Neural-network predictions for known or invented materials (not simulated directly).

When a (101)-oriented Hf2Cu2In surface [P4_2/mnm] is calculated with ML-BEEF-vdW, on RPBE's structures, the H adsorption energy (BEEF-vdW) is -0.8 eV.